Formula  Symmetry  Case  Functional  Surface energy [J/m2]
orthorhombic Sc2SiO5  Pnnm  (101)-oriented surface  ML-r2SCAN  1.1